Machine-learning estimates, not calculations

With estimated r2SCAN+rVV10, we obtain for a cubic Ag(110)/TaN(10-10) [P-62m] stack a work of separation of 2.52 J/m^2.
Calculations on a tetragonal PdHg(110)/orthorhombic ThSe2(100) stack with estimated r2SCAN+rVV10 (remark: this method failed a lab check: work of separation) yield a work of separation of 0.8 J/m^2.
Calculations on an orthorhombic Ni3B(010)/cubic ZrN(100) stack with estimated r2SCAN+rVV10 yield a work of separation of 3.59 J/m^2.
Calculations on a trigonal Sb2Te(0001)/cubic La(111) stack with estimated r2SCAN+rVV10 yield a work of separation of 1.99 J/m^2.